Cr(110) on InTaO4(010) (wolframite structure) / ML-r2SCAN+rVV10 with HSE06 band edges / Schottky barrier Φ<sub>n</sub>: 1.14 eV
Fm-3m RbCl(110) on R-3m KLaTe2(10-14) / ML-r2SCAN+rVV10 (remark: this method failed a lab check) / work of separation: 0.35 J m⁻²